Approximate values: calculated results with some random noise added.

Estimated transition level above valence band (+3/+1) for a pair made of an oxygen vacancy and a fluorine-for-oxygen substitution (V_O–F_O) in wurtzite ZnO (approximate r2SCAN): about -0.16 eV.
Approximate HSE06 predicts the binding energy (positive if they attract) (between neutral defects) for a pair made of an oxygen vacancy and a gallium-for-germanium substitution (V_O–Ga_Ge) in argutite (GeO2) to be 2.41 eV.
Approximate HSE06 + spin-orbit coupling hole barrier from the first layer into the second for MgS0.125Se0.5625Te0.3125/Zn0.125Cd0.875S0.625Se0.375 on CdS0.5625Se0.4375(110): about 0.09 eV.
Approximate HSE06 binding energy (positive if they attract) (between neutral defects) for Zr on Hf's site next to interstitial H in HfO2 (Pca21): about 0.2 eV.
Property: binding energy (positive if they attract) (between neutral defects); system: a pair made of a substitutional phosphorus atom and a substitutional aluminum atom (P_C–Al_C) in diamond (C); approximate HSE06 value: 3.3 eV.
With approximate HSE06, the binding energy (positive if they attract) (Fermi level at the valence band's top) for a pair made of interstitial iron and a substitutional germanium atom (Fe_i–Ge_Si) in diamond cubic Si is 0.0 eV.
For the conduction offset (film less substrate) of an AgAlSe2 (103)/La2SiO5 (010) heterostructure, approximate r²SCAN+rVV10 with HSE06 band edges yields about -2.0 eV.
Note that the approximate r2SCAN segregation energy (from the interior of GaP) for interfacial Cu_i in GaP/Si(001) (0.84×10¹⁴ cm⁻²) is about -0.83 eV.
For a pair made of an oxygen vacancy and a scandium-for-zirconium substitution (V_O–Sc_Zr) in monoclinic ZrO2 (P2_1/c) (remark: at or just beyond a band edge in HSE06), the transition level above valence band (-1/-2) expected from approximate r2SCAN is about 4.73 eV.
